Within ML-r²SCAN+rVV10, triclinic F₃Ge₃H₆O₃SSe₂ [P1̄] is found to have a ρ_calc of 3.15 g/cc. Within ML-r2SCAN meta-GGA, tetragonal Al-Cu-Sc compound AlCuSc [P4/nmm] is found to have a second-order elastic constant C66 of 71.8 GPa.